# Machine-learning estimates for materials that may not exist (not simulated directly)

ML-HSE06 + spin-orbit coupling run on interface of AlGaN (75% Al) with In0.25Al0.5625Ga0.1875N, (0001) orientation, at the in-plane lattice constant of AlN (remark: this method failed a lab check) finished: VBM of Al0.75Ga0.25N relative to In0.25Al0.5625Ga0.1875N = -0.65 eV
ML-r²SCAN with HSE06 band edges run on ScPt3 on Ge(110) (remark: this method failed a lab check) finished: n-type SBH = 0.57 eV